Estimated by a model fitted to DFT

Pm-3m SrMg(111) on F-43m ZnSe(110) | ML-predicted r2SCAN+rVV10 (remark: this method failed a lab check: work of separation) | ideal work of separation: 1.23 J/m²
SrBi<sub>2</sub>O<sub>4</sub>(100)/Ba<sub>2</sub>CaWO<sub>6</sub>(110) | ML-predicted r2SCAN+rVV10 | ideal work of separation: 0.5 J/m²
Nb<sub>3</sub>S<sub>4</sub>(11-20)/ZrSe<sub>2</sub>(0001) | ML-predicted r2SCAN+rVV10 (remark: this method failed a lab check: work of separation) | ideal work of separation: 0.32 J/m²
R-3m RbSmSe2(10-14) on C2/c SrAl4O7(001) | ML-predicted r2SCAN+rVV10 | ideal work of separation: 0.87 J/m²